## Ag2BeSiS4 in No. 82, neutral vacant Be site (Va_Be), at the Be-rich extreme
ML-r2SCAN+rVV10 results
formation energy E_f: 3.9 eV